## KInS2 (I-42d, no. 122), neutral K vacancy, K-rich
ML-r²SCAN+rVV10 results
ΔEf: 4.02 eV

## Sc12Sr6Rh (Im-3, no. 204)
ML-DFT-r2SCAN results
Drude plasma energy ħΩ_p: 1.28 eV

## Ba5BeTa24O66 (P3, no. 143), (0001) slab
ML-DFT-r2SCAN results
E_vac − E_VBM: 6.69 eV

## Zr18NiAg (P21212)
ML-DFT-r2SCAN results
G-modulus: 35.3 GPa